Estimates, from a fitted model

Table. ML-estimated ε_∞.
rubidium cobalt hydride RbCoH₃ | 3.91
Li0.03Cs0.97CuC2 | 3.33
Mn3Ho4O9 | 4.04
manganese vanadium oxide Mn₇VO₁₂ | 5.7
BaTi4Cu3O12 | 6.2
zinc cadmium oxide Zn₀.₀₉Cd₀.₉₁O | 5.1
Al₀.₂₈In₀.₀₃₂Sn₀.₀₀₈Ga₀.₆₈N | 4.82
BaV2Cl12 | 4.10
IrCl₂O₇ | 3.76
Ge₂Sb₂Te₄S | 32.2
terbium yttrium oxide TbYO₃ | 3.87
Ti0.5Sn0.5S2 | 10.2
CrIn2S6 | 7.8
SeI6 | 8.1
SrO₂Sb₂ | 7.6
Al₀.₆₄In₀.₁₃B₀.₂₁₈₅Mn₀.₀₁₁₅N | 4.45
P63/mmc AlS | 5.8
KB₇Rh₂O₁₄ | 3.28
Ca₅La₂B₄TeO₁₇ | 3.18
Te₀.₉₇Se₀.₀₃ | 25.1
ZnP | 12.5
ruthenium tungsten oxide RuWO₅ | 9.0
MnP₂S₆ | 5.8
Tl₂Ge₂Te₄O | 11.4
TlAlS2 | 6.0
silicon monoselenide | 7.6
Ho2CuS4 | 6.7
potassium lanthanum tantalum oxide KLa₂TaO₆ | 3.90
Te₂.₁₁Ga₀.₈₉ | 13.5
lead strontium fluoride Pb₀.₉₅Sr₀.₀₅F₂ | 3.17
Zn₀.₉₈Ga₀.₀₅P₀.₀₂Se₀.₉₅ | 6.2
CaZnFeF6 | 2.07